Estimates, from a fitted model

# ML-estimated formation energy [eV atom⁻¹]; ML-estimated volume per atom [Å³]; ML-estimated θ_D [K]; ML-estimated bulk modulus [GPa]; ML-estimated melting point [K]
TlHO2 is -0.8 11.6 250 90 977
Cs2RbHoCl6 (Fm-3m, #225) is -2.5 36 160 17 1150
Os3Ir0.8Rh0.2 is -0.03 14.0 450 380 2896
Si2Yb is -0.55 18.3 360 80 1574
PbH2I2O7 is -0.68 13.9 210 34 674
Ni0.481Ga2.2626Fe0.2514O4 (Fd-3m, #227) is -2.1 10.3 560 210 1880
BaSn2.49In0.51 is -0.53 32 180 35 959
BaSrSn is -0.70 41 170 26 1463